Source of all values: a machine-learned model estimating the named method's output, not calculations or measurements. Some random noise has been added.

The binding energy (separated minus paired, all defects neutral) for a defect pair in SnO2 (P42/mnm) with the In-on-Sn substitution next to an interstitial Zn atom, according to ML-predicted HSE06, is 3.4 eV.
The ML-predicted r2SCAN result for the dopant segregation energy (best interface site relative to the semiconductor interior, negative if the interface is preferred) of a substitutional Mg atom at the buried interface of Zr5Ge3 (Mn5Si3 type)-covered SiGe(001) (remark: an idealized interface) is -2.0 eV.
Estimated interface segregation energy for S at an interstitial site in the interfacial region of CrGe/Si(111) (remark: an idealized interface) (ML-predicted r2SCAN): -2.78 eV.
Q: What is the ML-predicted HSE06 neutral-pair binding energy (positive when the pair is more stable than its separate neutral parts) for the Mo-on-In substitution paired with Cl on the O sublattice at nearest-neighbour distance in In2O3 (Ia-3)? A: -0.6 eV.
Going by ML-predicted r2SCAN, the bulk-to-interface transfer energy (dopant energy at the best interface site minus that in the semiconductor) for the B_i defect where VSi2 meets Ge(111) (remark: an idealized interface) should be about -3.89 eV.
For a vacancy left by a missing O atom paired with a single Au atom replacing Ga at nearest-neighbour distance in InGaZnO4 (P2/m) (remark: all defects neutral), the defect-pair binding energy expected from ML-predicted HSE06 is 3.73 eV.
The pairwise binding energy for the nearest-neighbour configuration of a single H adatom and the Be_W substitutional defect in monolayer WSe2 (remark: all defects neutral), according to ML-predicted HSE06, is about 1.8 eV.
Q: What is the ML-predicted r2SCAN work of separation (relaxed separated slabs minus the joined interface, per unit area, with the impurity on its preferred side) for a film of Nb(110) on LiF(110) (rock salt structure) with F at 6.0 atoms per nm² at the interface (remark: not checked against measurements)? A: about 0.38 J/m².
When a single Au interstitial in the interfacial region of V3Ge/Si(001) (remark: an idealized interface) is treated with ML-predicted r2SCAN, the best-site segregation energy is -3.0 eV.
Method: ML-predicted HSE06; property: pair dissociation energy (energy needed to split the neutral pair into isolated neutral defects); structure: substitutional Br on the As site with C on the As sublattice as its nearest neighbour in In0.5Ga0.5As, with In and Ga in alternate (001) planes (the real alloy is mostly random); value: about 0.9 eV.
The ML-predicted r2SCAN result for the segregation energy per atom (most stable interface position minus a position inside the semiconductor) of the Au interstitial located at the Ge(110)/Fe boundary (remark: an idealized interface) is -2.4 eV.
Using ML-predicted HSE06, we find that the neutral-state binding energy for the nearest-neighbour pair of Br occupying one O site and an extra Cr atom between lattice sites in SrTiO3 is about 0.2 eV.
The ML-predicted r2SCAN number for the segregation energy per atom (most stable interface position minus a position inside the semiconductor) of an interface between Ca and Ge(001) containing a single Ta interstitial (remark: an idealized interface) is -3.2 eV.
Modelling a pair of adjacent defects in SiGe comprising one N atom in an interstitial position and a single H atom replacing Ge with ML-predicted HSE06, one finds that the neutral binding energy (referenced to the two isolated neutral defects, positive if pairing is favoured) is about 2.95 eV.
